Q: What does ML-r2SCAN give for a (001)-oriented FeZrSi2 surface [Cmce, No. 64]?
A: The surface energy is 1.94 J/m².

Task: estimate the ML-r2SCAN+rVV10 result for the interface between iridium(111) and dititanium nitride (110) (remark: this method failed a lab check).
Answer: ideal work of separation 4.62 J/m²

Q: What does ML-r2SCAN give for trifluoramine oxide [P-3m1, No. 164]?
A: The average LTC at room temperature excluding isotope scattering, from r2SCAN Boltzmann transport calculations is 1.41 W/m·K.

Q: What does ML-r2SCAN+rVV10 give for Pm-3n W(100) on R-3c AlF3(0001) (remark: this method failed a lab check)?
A: The ideal work of separation is 1.48 J/m².

Q: What does ML-r2SCAN+rVV10 give for Nb2SrNa2O7 [I4/mmm, No. 139]?
A: The hole effective mass is 2.90 mₑ.

Q: What does ML-r2SCAN give for a-GaTiOxNy (Ga:Ti = 58:42, O:N = 61:39) (remark: a learned potential made the glass)?
A: The predicted bandgap energy with band tails included is 2.29 eV.

Q: What does ML-r2SCAN with HSE06 band edges give for In on O-terminated diamond(110) (remark: this method failed a lab check)?
A: The barrier height ΦBn is 3.80 eV.

Q: What does ML-r2SCAN+rVV10 give for FeInSe3 [P21/m, No. 11] (remark: without LO-TO splitting)?
A: The highest optical phonon frequency at Γ is 272 cm-1.

Task: estimate the ML-r2SCAN+rVV10 with HSE06 band edges result for Be-site Li in SnBeAg2Se4 [I-4, No. 82] (remark: further charges may be stable).
Answer: acceptor level (0/1-) above Ev 0.06 eV

Task: estimate the ML-r2SCAN result for a-SiNbOxNy (Si:Nb = 75:25, O:N = 28:72) (remark: a learned potential made the glass).
Answer: static relative permittivity εr 11.4

Q: What does ML-r2SCAN with HSE06 band edges give for RhSn on AlGaN2(000-1) (remark: this method failed a lab check)?
A: The barrier height ΦBn is 2.63 eV.

Q: What does ML-HSE06 give for FeEuTeO6 [P-31c, No. 163]?
A: The predicted energy gap is 2.44 eV.